At the ML-r2SCAN level, AgGaSe₂ (AGSe) in P4̄m2 shows a Young's modulus (Y) of 46 GPa.
At the ML-r2SCAN+rVV10 level, Cr₂₈CuSi₇BiS₃₀ in Cc shows a Young's modulus (Y) of 86 GPa.
At the ML-r2SCAN+rVV10 level, cerium lithium arsenide (CeLiAs₂) in P4/nmm shows a maximum on-site magnetic moment of 0.8 Bohr magnetons.
At the ML-r2SCAN+rVV10 level, Ag₂NpCl₅F in Cmc2₁ shows an electron density-of-states effective mass of 17 m_e.
At the ML-r2SCAN+U shifted to the HSE06 gap level, gallium tantalum zirconium oxide (GaTaZrO₆) in P4₂nm shows a 589 nm birefringence of 0.11.
According to ML-r2SCAN shifted to the HSE06 gap, Gd₂Zn₂SbPO₂ in P4mm has a real part of the refractive index at 589 nm with the electric field perpendicular to c of 3.6.
According to ML-r2SCAN, ZrCuSn₂ intermetallic in P4/nmm has a R(650 nm) of 55 %.
According to ML-r2SCAN, Mg₁₀Cu₃Au₃ intermetallic in P6̄2m has an Im ε_inter at ħω = 0.5 eV of 149.